Estimated by a model fitted to DFT

Calculations on La(111)/diamond-type C(001) with estimated r2SCAN+rVV10 (remark: this method failed its lab check) yield an interface separation energy of 3.16 J m⁻².
Calculations on the Nb₃Si₂(100)/Nb₃Se₄(101̄0) interface with estimated r2SCAN+rVV10 yield a work of separation per unit area of 2.59 J m⁻².